Surrogate-model predictions

formula & functional & remark & work of separation W$_{sep}$ [J m⁻²] \\
\hline
Fm-3m Li$_{3}$Sb (110) covered by Im-3m Ta (110) & estimated r²SCAN+rVV10 & this method failed a lab check: work of separation & 2.24 \\
P6$_{3}$/m Nb$_{3}$Se$_{4}$ (10-10) covered by Pnnm Pd$_{2}$B (010) & estimated r²SCAN+rVV10 & - & 1.46 \\
Pm-3m LuMg (110) covered by Fd-3m ZrW$_{2}$ (111) & estimated r²SCAN+rVV10 & - & 3.77 \\
F-43m ErAuSn (110) covered by P-43m Cu$_{3}$NbS$_{4}$ (110) & estimated r²SCAN+rVV10 & - & 1.44 \\